Properties predicted by machine learning for materials that may not exist (not first-principles results).

We ran ML-r2SCAN+rVV10 with HSE06 band edges on monolayer SnSe on Al(110) (remark: this method failed a lab check) and found that its barrier height Φ_Bn is 0.58 eV.
When Zr11Sc (space group P4/mmm) is calculated with ML-r2SCAN, the free-carrier plasma frequency is 4.04 eV.
We ran ML-r2SCAN on Sc6Sb2As (space group P-62m) and found that its formation enthalpy is -0.95 eV atom⁻¹.
When Au2CdF8 (space group P4/mcc) is calculated with ML-HSE06, the predicted bandgap is 3.99 eV.
When a Br dopant on a S site in GaS (space group P63/mmc) (under the most favorable growth conditions for the defect) is calculated with ML-r2SCAN+rVV10 with HSE06 band edges (remark: further charges may be stable), the E_form (E_F at midgap) is 1.04 eV.
We ran ML-HSE06 on Y2Sb2S3 (space group R-3m) and found that its predicted bandgap is 0.65 eV.
When Pb6RaSe10 (space group P-1) is calculated with ML-r2SCAN+rVV10, the G is 14.0 GPa.
We ran ML-r2SCAN on a-Si-Sr-Y-O-N (cation ratio Si:Sr:Y = 57:26:17, N/(N+O) = 0.16) (remark: a learned potential made the glass) and found that its per-atom formation energy is -2.88 eV atom⁻¹.
When Ca3P8Ag (space group R3m) is calculated with ML-r2SCAN, the formation enthalpy is -0.64 eV atom⁻¹.
We ran ML-r2SCAN on Mn2CoS3(001) surface (space group Pmmn) and found that its surface energy γ is 0.10 J/m².
We ran ML-r2SCAN+rVV10 with HSE06 band edges on the Mo(110)/KBr(110) interface and found that its barrier height Φ_Bn is 1.47 eV.
When CuCa2P2(31-2) surface (space group C2/m) is calculated with an ML model of the study of adsorption in HSE06 (starting from r2SCAN's structures), the HSE06 adsorption energy of HCOO is -2.35 eV.
When the (100) surface of Rh7Al3 (space group C2/m) is calculated with ML-r2SCAN, the surface energy γ is 2.36 J/m².
We ran ML-r2SCAN on InY4N5 (space group P3m1) and found that its K_0 is 145 GPa.
We ran ML-r2SCANh on Cd2As2S7 (space group C2/m) and found that its formation enthalpy is -0.30 eV atom⁻¹.
When HgPO3F(010) surface (space group P21/c) (from the bulk band edges) is calculated with ML-r2SCAN, the E_vac − E_VBM is 7.96 eV.